{"formula": "AlGeTe3", "sg": "P-31m", "case": "(0001) surface", "xc": "ML-RPBE", "C adsorption energy (RPBE) [eV]": 4.57}